monoclinic ordered TiTe₀.₅Se₀.₅ in P2₁/c, No. 14, (1 1 0) slab by ML-r²SCAN -> surface energy per unit area 0.63 J/m²
Sr4As2Te in I-42d, (321) surface by ML-r²SCAN -> surface energy per unit area 0.69 J/m²
monoclinic Mg(NO₃)₂ in C2/m, No. 12, (0 1 0) slab by ML-r2SCAN+U+rVV10 -> surface energy per unit area 0.31 J/m²
hexagonal HoPt₄Pd in P6/mmm, No. 191, (10-11) slab by ML-r²SCAN -> surface energy per unit area 1.72 J/m²
La4Sc10B13N13 in Pn-3m, (110) surface by ML-r²SCAN -> surface energy per unit area 1.66 J/m²
orthorhombic Co₂Zn₅Ga in Pbam, No. 55, (0 4 1) slab by ML-r²SCAN -> surface energy per unit area 1.22 J/m²
BaInAs in Pnma, (001) surface by ML-r²SCAN -> surface energy per unit area 0.53 J/m²
orthorhombic Sr₁₄Ni₇O₂₇ in Immm, No. 71, (0 3 1) slab by ML-r²SCAN -> surface energy per unit area 0.99 J/m²